Surrogate-model predictions

| compound | theory | remark | result |
|---|---|---|---|
| hexagonal Re(10-10)/orthorhombic GeSe(100) | estimated r2SCAN+rVV10 | this method failed a lab check: work of separation | work of interfacial separation 2.53 J m⁻² |
| P-3m1 PtTe2(0001) on P6/mmm AlB2(0001) | estimated r2SCAN+rVV10 | - | work of interfacial separation 0.74 J m⁻² |
| hexagonal VP(10-10)/trigonal SrMg2Bi2(0001) | estimated r2SCAN+rVV10 | this method failed a lab check: work of separation | work of interfacial separation 0.85 J m⁻² |
| TiO2(100) [P42/mnm]/orthorhombic Al4CO4(010) | estimated r2SCAN+rVV10 | - | work of interfacial separation 1.21 J m⁻² |
| D03 LaMg3(100)/tetragonal Ti5Te4(110) | estimated r2SCAN+rVV10 | - | work of interfacial separation 1.17 J m⁻² |
| hexagonal Hf5Ge3(0001)/rhombohedral RbErS2(0001) | estimated r2SCAN+rVV10 | this method failed a lab check: work of separation | work of interfacial separation 0.78 J m⁻² |
| orthorhombic YCuS2(100)/tetragonal Sr2TiO4(001) | estimated r2SCAN+rVV10 | - | work of interfacial separation 0.51 J m⁻² |
| cubic BaNbO3(100)/tetragonal TiSb2(110) | estimated r2SCAN+rVV10 | - | work of interfacial separation 1.37 J m⁻² |
| TiO2(112) [I41/amd]/orthorhombic InGaN2(010) [wurtzite (10-10)] | estimated r2SCAN+rVV10 | - | work of interfacial separation 1.16 J m⁻² |
| Pm-3m LiTl(110) on P21/c As2S3(010) | estimated r2SCAN+rVV10 | this method failed a lab check: work of separation | work of interfacial separation 0.68 J m⁻² |
| cubic SrO(100)/K2NiF4-type Ba2ZrS4(001) | estimated r2SCAN+rVV10 | - | work of interfacial separation 0.67 J m⁻² |
| NaCl-type HgPo(110)/cubic Ti2C(100) | estimated r2SCAN+rVV10 | - | work of interfacial separation 2.17 J m⁻² |
| Fddd TiSi2(010) on P-3m1 CaMg2Bi2(10-11) | estimated r2SCAN+rVV10 | this method failed a lab check: work of separation | work of interfacial separation 1.11 J m⁻² |
| hexagonal LaZn5(11-21)/hexagonal Ru(10-10) | estimated r2SCAN+rVV10 | - | work of interfacial separation 3.82 J m⁻² |
| hexagonal Li3P(0001)/rhombohedral KTbS2(0001) | estimated r2SCAN+rVV10 | - | work of interfacial separation 0.4 J m⁻² |
| C2/m Ti8Se3(001) on P63/mmc Cd(10-10) | estimated r2SCAN+rVV10 | - | work of interfacial separation 1.98 J m⁻² |
| hexagonal Ta2GaC(0001)/trigonal Ag2BaS2(0001) | estimated r2SCAN+rVV10 | this method failed a lab check: work of separation | work of interfacial separation 2.11 J m⁻² |
| Pm-3m YPd3(100) on Pm-3m SrTl(111) | estimated r2SCAN+rVV10 | - | work of interfacial separation 2.52 J m⁻² |
| cubic ScAl3(100)/orthorhombic SrHfO3(101) | estimated r2SCAN+rVV10 | this method failed a lab check: work of separation | work of interfacial separation 1.8 J m⁻² |
| face-centered cubic Au(110)/tetragonal Cu2ZnSiTe4(001) | estimated r2SCAN+rVV10 | this method failed a lab check: work of separation | work of interfacial separation 1.18 J m⁻² |
| Fm-3m NbC(100) on Fd-3m C(111) | estimated r2SCAN+rVV10 | this method failed a lab check: work of separation | work of interfacial separation 3.85 J m⁻² |
| tetragonal MnGa(001)/tetragonal Hf2Ge(101) | estimated r2SCAN+rVV10 | - | work of interfacial separation 3.24 J m⁻² |
| Ag(001) on TiO2-ended BaTiO3(001) (cubic perovskite structure) | estimated r2SCAN+rVV10 | this method failed a lab check: a work of adhesion's change between two substrates | work of separation (WoS) 1 J m⁻² |
| Nb(110) on LaGaO3(100) (orthorhombic perovskite structure) | estimated r2SCAN+rVV10 | this method failed a lab check: a work of adhesion's change between two substrates | work of separation (WoS) 2.63 J m⁻² |